ML-DFT-PBEsol predicts that Ti3TcC4 in P63/mmc has a bulk modulus of 300 GPa.